Surrogate-model predictions for real and hypothetical materials

Task: estimate the ML-r²SCAN result for Y4TbAgZn2 in R-3m.
Answer: tensile modulus 75 GPa

Q: What does ML-r²SCAN give for triclinic Al8 F1 Ir6 O27 in P1?
A: The tensile modulus is 294 GPa.

Task: estimate the ML-r²SCAN result for SAg8Zn4 in I4/mmm.
Answer: tensile modulus 68 GPa

Task: estimate the ML-r²SCAN result for In4Si2SeS in Cm.
Answer: tensile modulus 59 GPa

Q: What does ML-r²SCAN give for tetragonal Co2 In2 Tb1 in I4/mmm?
A: The tensile modulus is 87 GPa.

Task: estimate the ML-r²SCAN result for cubic Cu4 Sn1 Sr1 in F-43m.
Answer: tensile modulus 100 GPa

Task: estimate the ML-r²SCAN result for NaCuO2 in C2/m.
Answer: tensile modulus 95 GPa

Q: What does ML-r2SCAN+rVV10 give for triclinic Fe1 In2 S1 Se3 in P1?
A: The tensile modulus is 44.6 GPa.